# Values estimated by a neural network for known or invented materials

Crystal; Space group; Theory; Mean lattice thermal conductivity with one isotope of each element at 300 K by the Boltzmann equation in r2SCAN [W/(m K)]
YSb3O9; P21/m; ML-DFT-r2SCAN; 13